Estimated by a model fitted to DFT

Compound & Space group & System & Theory & Remark & Result \\
\hline
low quartz (silica) & - & substitutional Nb on the Si site paired with a K interstitial (Nb(Si)–K(i)) & ML-HSE06 & - & binding energy (positive if they attract) (Fermi level at mid-gap) -0.35 eV \\
zinc-blende gallium phosphide & F-43m, #216 & substitutional Fe on the Ga site paired with substitutional Zr on the Ga site (Fe(Ga)–Zr(Ga)) & ML-estimated HSE06 & - & binding energy (positive if they attract) (Fermi level at mid-gap) 0.53 eV \\
polar orthorhombic hafnia & Pca21, #29 & substitutional W on the Hf site paired with substitutional W on the Hf site (W(Hf)–W(Hf)) & ML-predicted HSE06 & shallow levels aren't counted & transition level above valence band (-2/-4) 5.18 eV \\
cubic MgO (magnesium oxide) & Fm-3m, #225 & substitutional C on the Mg site paired with substitutional Zr on the Mg site (C(Mg)–Zr(Mg)) & ML-predicted HSE06 & shallow levels aren't counted & transition level above valence band (+2/+1) 4.42 eV \\
monoclinic InGaZnO4 (IGZO) & P2/m, #10 & substitutional As on the O site paired with substitutional Be on the Zn site (As(O)–Be(Zn)), an ordered alloy & estimated HSE06 & shallow levels aren't counted & transition level above valence band (+3/+1) 1.47 eV \\
In2O3 & Ia-3 & Cu migration by the vacancy mechanism, bixbyite, on In's site, paired with a vacancy of In, charge -4 & surrogate r2SCAN & - & migration barrier 1.91 eV \\
hexagonal gallium nitride & - & substitutional Se on the N site paired with the Ga vacancy (Se(N)–V(Ga)) & ML-predicted HSE06 & - & binding energy (positive if they attract) (Fermi level at the valence band's top) 1.57 eV \\
antiferrodistortive STO & - & substitutional Zn on the Sr site paired with a Co interstitial (Zn(Sr)–Co(i)) & ML-predicted HSE06 & shallow levels aren't counted & transition level above valence band (+2/+1) 2.16 eV \\
theta-aluminum oxide & - & Al vacancy paired with a Be interstitial (V(Al)–Be(i)) & ML-estimated HSE06 & - & binding energy (positive if they attract) (v_Al(-2) + Be_i(+2) → v_Al–Be_i(0)) 4.34 eV \\
zinc-blende InP & F-43m & B on In's site next to interstitial Be & ML-estimated HSE06 & - & binding energy (positive if they attract) (between neutral defects) 0.8 eV \\
cubic Sc2O3 (scandia) & Ia-3, #206 & V(Sc)-mediated Li(Sc) diffusion, bixbyite, q=-5 & ML-predicted r2SCAN & - & migration barrier 1.78 eV \\
GeO2 & P42/mnm & S migration by the interstitial mechanism, rutile, charge -2 & estimated HSE06 & - & migration barrier 0.6 eV \\
CuAu-I ordered InGaAs2 & P-4m2, #115 & substitutional F on the As site paired with substitutional Sn on the Ga site (F(As)–Sn(Ga)), an ordered alloy & ML-HSE06 & shallow levels aren't counted & transition level below conduction band (+1/0) 0 eV \\
LaAlO3 & R-3c & Fe migration by the interstitial mechanism, rhombohedral, charge +3 & ML-r2SCAN & - & migration barrier 2.04 eV \\
diamond (carbon) & - & As on a lattice site paired with a N interstitial (As(C)–N(i)) & ML-predicted HSE06 & - & binding energy (positive if they attract) (As_C(+1) + N_i(+1) → As_C–N_i(+2)) -0.88 eV \\
zinc-blende ZnSe & - & Zn vacancy paired with a Fe interstitial (V(Zn)–Fe(i)) & ML-HSE06 & - & binding energy (positive if they attract) (v_Zn(0) + Fe_i(+2) → v_Zn–Fe_i(+2)) 1.24 eV \\